Machine-learning estimates, not calculations

zinc-blende ZnTe, Al_Zn-Cl_Te complex | surrogate HSE06 | equilibrium binding energy at the valence band's top: -0.15 eV
c-Si, Cr atom at an interstitial site beside an Ag atom occupying a Si site | ML-HSE06 (remark: shallow levels aren't counted) | transition level below conduction band (0/-1): 0.25 eV
4H-SiC, complex of Cr replacing a C atom and Sc in place of one Si atom | estimated HSE06 (remark: shallow levels aren't counted) | transition level above valence band (+1/0): 1.66 eV
wurtzite GaN, Mn_i defect and an extra C atom between lattice sites side by side | ML-predicted HSE06 | energy gain upon C_i(0) + Mn_i(0) → C_i–Mn_i(0): 1.6 eV
monoclinic HfO2 (P21/c), N on O's site next to N on O's site | estimated HSE06 (remark: shallow levels aren't counted) | E(+3/+2) − E_VBM: 2.03 eV
h-BN (P63/mmc), nearest-neighbor pair of Sn substituting for B and C in place of one B atom | ML-estimated HSE06 | binding energy (positive if they attract) (C_B(+1) + Sn_B(+1) → C_B–Sn_B(+2)): -0.62 eV
monoclinic ZrO2, nearest-neighbor pair of a B_Zr substitution and As in place of one O atom | ML-estimated HSE06 | pair binding energy (As_O(+1) + B_Zr(-1) → As_O–B_Zr(0)): 2.45 eV
wurtzite AlN, Ti on Al's site next to interstitial Cr | ML-HSE06 (remark: shallow levels aren't counted) | ε(+1/0) referenced to the valence band edge: 3.74 eV